Rough figures, taken from calculations and perturbed at random

alpha-Al₂O₃ (space group #167), lanthanum–vacancy defect pair (La_Al–V_O)
functional: approximate HSE06
pairing energy (La_Al (q = 0) + V_O (q = -2) -> (La_Al–V_O) (q = -2), positive means attraction): 1.89 eV

monoclinic HfO2 (space group P21/c), Sr on Hf's site next to interstitial Cu
functional: approximate HSE06
pairing energy (Sr_Hf (q = -2) + Cuᵢ (q = +2) -> (Sr_Hf–Cuᵢ) (q = 0), positive means attraction): 1.15 eV

diamond cubic Si (space group #227), sulfur–sulfur defect pair (S_Si–S_Si)
functional: approximate HSE06
pairing energy (S_Si (q = +1) + S_Si (q = +1) -> (S_Si–S_Si) (q = +2), positive means attraction): 2.26 eV

4H-SiC (space group P63mc), B on Si's site next to B on Si's site
functional: approximate HSE06
pairing energy (B_Si (q = -1) + B_Si (q = -1) -> (B_Si–B_Si) (q = -2), positive means attraction): -0.99 eV

wurtzite AlN (space group P63mc), O on N's site next to a vacancy of N
functional: approximate HSE06
pairing energy (O_N (q = -1) + V_N (q = -1) -> (O_N–V_N) (q = -2), positive means attraction): 1.62 eV

monoclinic ZrO2 (space group P21/c), Y on Zr's site next to interstitial H
functional: approximate HSE06
pairing energy (Y_Zr (q = 0) + Hᵢ (q = +1) -> (Y_Zr–Hᵢ) (q = +1), positive means attraction): 0.17 eV

alpha-GaN, arsenic–germanium defect pair (As_N–Ge_Ga)
functional: approximate HSE06
pairing energy (As_N (q = 0) + Ge_Ga (q = +1) -> (As_N–Ge_Ga) (q = +1), positive means attraction): 0.29 eV

β-Ga₂O₃, indium–magnesium defect pair (In_Ga–Mg_Ga)
functional: approximate HSE06
pairing energy (In_Ga (q = 0) + Mg_Ga (q = 0) -> (In_Ga–Mg_Ga) (q = 0), positive means attraction): 0.05 eV

2H-WS₂, chlorine–hydrogen defect pair (Cl_S–Hᵢ)
functional: approximate HSE06
pairing energy (Cl_S (q = 0) + Hᵢ (q = 0) -> (Cl_S–Hᵢ) (q = 0), positive means attraction): 1.35 eV

zinc-blende GaSb (space group #216), gallium–vacancy defect pair (Ga_Sb–V_Sb)
functional: approximate HSE06
remark: Ga_Sb–v_Sb(-3) can rearrange into a lower defect; the host may rearrange around Ga_Sb–v_Sb(-3); Ga_Sb–v_Sb can rearrange into a lower defect; v_Sb(-1) can rearrange into a lower defect; v_Sb can rearrange into a lower defect
pairing energy (Ga_Sb (q = -2) + V_Sb (q = -1) -> (Ga_Sb–V_Sb) (q = -3), positive means attraction): -0.09 eV

diamond-cubic Ge (space group #227), antimony–vacancy pair (Sb_Ge–V_Ge)
functional: approximate HSE06
pairing energy (Sb_Ge (q = +1) + V_Ge (q = -4) -> (Sb_Ge–V_Ge) (q = -3), positive means attraction): 1.36 eV

rock-salt MgO, magnesium–oxygen divacancy (V_Mg–V_O)
functional: approximate HSE06
pairing energy (V_Mg (q = -2) + V_O (q = +2) -> (V_Mg–V_O) (q = 0), positive means attraction): 2.28 eV

hexagonal La₂O₃, strontium–yttrium defect pair (Sr_La–Y_La)
functional: approximate HSE06
pairing energy (Sr_La (q = 0) + Y_La (q = 0) -> (Sr_La–Y_La) (q = 0), positive means attraction): 0.08 eV

cubic C (space group #227), magnesium–hydrogen defect pair (Mg_C–Hᵢ)
functional: approximate HSE06
pairing energy (Mg_C (q = 0) + Hᵢ (q = +1) -> (Mg_C–Hᵢ) (q = +1), positive means attraction): 3.23 eV

cubic Sc₂O₃, vacancy–hydrogen defect pair (V_Sc–Hᵢ)
functional: approximate HSE06
pairing energy (V_Sc (q = -3) + Hᵢ (q = -1) -> (V_Sc–Hᵢ) (q = -4), positive means attraction): -0.77 eV

wurtzite ZnO (space group #186), aluminum–sulfur defect pair (Al_Zn–S_O)
functional: approximate HSE06
pairing energy (Al_Zn (q = +1) + S_O (q = 0) -> (Al_Zn–S_O) (q = +1), positive means attraction): -0.22 eV

beta-Si₃N₄ (space group #176), titanium–vacancy defect pair (Ti_Si–V_Si)
functional: approximate HSE06
remark: Ti_Si–v_Si(0) can rearrange into a lower defect; the host may rearrange around Ti_Si–v_Si(0); Ti_Si–v_Si can rearrange into a lower defect; v_Si can rearrange into a lower defect
pairing energy (neutral defects, positive means attraction): 0.34 eV

HfZrO4 (space group Pc), F on O's site next to Y on Hf's site, an ordered alloy
functional: approximate HSE06
pairing energy (F_O (q = +1) + Y_Hf (q = -1) -> (F_O–Y_Hf) (q = 0), positive means attraction): 0.41 eV

α-quartz SiO2 (space group P3221), Hf on Si's site next to interstitial Cu
functional: approximate HSE06
pairing energy (Hf_Si (q = 0) + Cuᵢ (q = +1) -> (Hf_Si–Cuᵢ) (q = +1), positive means attraction): 0.35 eV

bixbyite In₂O₃, zirconium–oxygen defect pair (Zr_In–Oᵢ)
functional: approximate HSE06
pairing energy (neutral defects, positive means attraction): 1.04 eV

monoclinic InGaZnO₄ (space group #10), fluorine–lithium defect pair (F_O–Li_Zn), ordered arrangement of the alloy atoms
functional: approximate HSE06
pairing energy (F_O (q = +1) + Li_Zn (q = 0) -> (F_O–Li_Zn) (q = +1), positive means attraction): -0.24 eV

h-BN (space group #194), aluminum–aluminum defect pair (Al_B–Al_B)
functional: approximate HSE06
remark: Al_B–Al_B(0) has rearranged away from the named sites
pairing energy (neutral defects, positive means attraction): 0.77 eV